Rough figures, taken from calculations and perturbed at random

approximate hybrid DFT (HSE06) predicts that the Cuᵢ-Mg_Hf associate in monoclinic HfO₂ in P2₁/c has a binding energy (positive if they attract) (between neutral defects) of 6.81 eV.